Rough figures, taken from calculations and perturbed at random.

Approximate r²SCAN+rVV10 with HSE06 band edges conduction band step from the bottom layer to the top layer for a bilayer with MoSeS on top of BiOBr: about 0.6 eV.
For a system consisting of a Σ3 (112) twin boundary in tungsten with silicon replacing the host atom at the crowded site, the approximate r²SCAN (Ansatz, on a learned potential's structure, grain ang: 16, mesh ang: 40, relaxed ang: 10) E_seg per defect is about -0.39 eV.
The three-dimensional migration energy obtained with approximate HSE for Ar diffusing interstitially in ordered zinc-blende Si0.5Ge0.5 (No. 216, q = 0) is about 1.9 eV.
Within the approximate HSE approximation, the migration barrier along [0 0 1] for Al diffusing interstitially in β-gallium sesquioxide (No. 12, q = +3) takes the value about 1.09 eV.
Checked the approximate r²SCAN+rVV10 with HSE06 band edges conduction band step from the substrate to the film for PbS(110) on CuAlTe2(110) and got about -1.95 eV.
In the approximate HSE description of Ga in place of Al or In at the interface of In0.5Al0.5As on InP(001) (1.43×10¹⁴ per cm²), the shift of the VBO and CBO (In0.5Al0.5As − InP) is -0.01 eV.
The value we adopt for the approximate r²SCAN association energy for (S_Si–Te_Si)^{0} from S_Si^{0} + Te_Si^{0} (energy released on pairing) of S on Si's site next to Te on Si's site in diamond cubic Si (Fd-3m) is about 1.63 eV.
[approximate HSE06 (VASP, unrelaxed)] The change in electron barrier height (ΔΦB,n) for a substitutional selenium dopant at the a-Ti0.50(Si,Ge)0.50-on-Si0.5Ge0.5 contact (wide sample 3, atomic layer 4, Si site 3, neighbouring atoms: 2 Ge and 2 Si) is -0.59 eV.
The energy of the lowest-lying structure found with net charge -1 and pair distance 4.5 Å, referenced to the closest pair that approximate r²SCAN assigns to the Zn–B complex (Zn_Ga–B_Ga) in wurtzite gallium mononitride is 0.06 eV.
